Estimated by a model fitted to DFT

{"formula": "cubic GaSb (100) on cubic MgO (100)", "xc": "ML-estimated r²SCAN+rVV10", "work of separation [J/m²]": 0.6}
{"formula": "orthorhombic AlGaN2 (010) [wurtzite (10-10)] on SiC (111)B [F-43m]", "xc": "ML-estimated r²SCAN+rVV10", "work of separation [J/m²]": 3}
{"formula": "P21/m Pt6Si5(001) on Cmcm SrSn(001)", "xc": "ML-estimated r²SCAN+rVV10", "work of separation [J/m²]": 2}
{"formula": "hexagonal AlB2 (10-12) on cubic Na (100)", "xc": "ML-estimated r²SCAN+rVV10", "work of separation [J/m²]": 1.4}
{"formula": "cubic CoAl (100) on trigonal MgBr2 (0001)", "xc": "ML-estimated r²SCAN+rVV10", "remark": "this method failed a lab check: work of separation", "work of separation [J/m²]": 0.7}
{"formula": "Pm-3m SrMg(100) on Im-3m Na(110)", "xc": "ML-estimated r²SCAN+rVV10", "work of separation [J/m²]": 0.7}
{"formula": "cubic ScSb (100) on monoclinic ZrSe3 (001)", "xc": "ML-estimated r²SCAN+rVV10", "remark": "this method failed a lab check: work of separation", "work of separation [J/m²]": 0.3}
{"formula": "R-3m Sr2NI(0001) on Pmn21 AgCd2GaS4(010)", "xc": "ML-estimated r²SCAN+rVV10", "work of separation [J/m²]": 0.3}
{"formula": "tetragonal K2MgH4 (001) on orthorhombic SiSe2 (110)", "xc": "ML-estimated r²SCAN+rVV10", "work of separation [J/m²]": 0.2}
{"formula": "Li(110) on Pd-ended PdCoO2(0001) (delafossite structure)", "xc": "ML-estimated r²SCAN+rVV10", "remark": "this method has passed no lab check, and failed one on pairs that react", "work of separation [J/m²]": 3.1}
{"formula": "rhombohedral KLaS2 (10-14) on cubic NiO (100)", "xc": "ML-estimated r²SCAN+rVV10", "work of separation [J/m²]": 0.8}
{"formula": "P6/mmm LaGa2(0001) on I4/mmm TiGa3(001)", "xc": "ML-estimated r²SCAN+rVV10", "work of separation [J/m²]": 2.5}
{"formula": "tetragonal PdHg (110) on orthorhombic Sr2SnS4 (100)", "xc": "ML-estimated r²SCAN+rVV10", "remark": "this method failed a lab check: work of separation", "work of separation [J/m²]": 0.6}
{"formula": "cubic ScB12 (111) on cubic PrCd (100)", "xc": "ML-estimated r²SCAN+rVV10", "work of separation [J/m²]": 4}
{"formula": "tetragonal CaHI (001) on orthorhombic Ca2Ge (001)", "xc": "ML-estimated r²SCAN+rVV10", "work of separation [J/m²]": 0.3}
{"formula": "tetragonal Mo3B2 (201) on cubic LiCl (100)", "xc": "ML-estimated r²SCAN+rVV10", "remark": "this method failed a lab check: work of separation", "work of separation [J/m²]": 0.6}
{"formula": "tetragonal Ga2AsP (100) [zincblende (110)] on monoclinic LaTaO4 (001)", "xc": "ML-estimated r²SCAN+rVV10", "work of separation [J/m²]": 0.9}
{"formula": "cubic PrHg (110) on cubic Ge (111)", "xc": "ML-estimated r²SCAN+rVV10", "remark": "this method failed a lab check: work of separation", "work of separation [J/m²]": 1.9}
{"formula": "hexagonal YCo5 (10-10) on tetragonal NdOCl (001)", "xc": "ML-estimated r²SCAN+rVV10", "remark": "this method failed a lab check: work of separation", "work of separation [J/m²]": 0.8}
{"formula": "Fm-3m Co2MnGa(100) on P-3m1 CaCd2P2(10-11)", "xc": "ML-estimated r²SCAN+rVV10", "remark": "this method failed a lab check: work of separation", "work of separation [J/m²]": 2.1}
{"formula": "Pnma Ni3B(010) on Cmcm TaB(001)", "xc": "ML-estimated r²SCAN+rVV10", "work of separation [J/m²]": 6}
{"formula": "cubic InP (110) on tetragonal ZnSiAs2 (101)", "xc": "ML-estimated r²SCAN+rVV10", "work of separation [J/m²]": 0.9}
{"formula": "Na (110) coating on CoSi2 (110) (fluorite type)", "xc": "ML-estimated r²SCAN+rVV10", "remark": "this method has passed no lab check, and failed one on pairs that react", "work of separation [J/m²]": 1.5}
{"formula": "cubic Co2FeSi (100) on cubic NbIr3 (110)", "xc": "ML-estimated r²SCAN+rVV10", "work of separation [J/m²]": 5.7}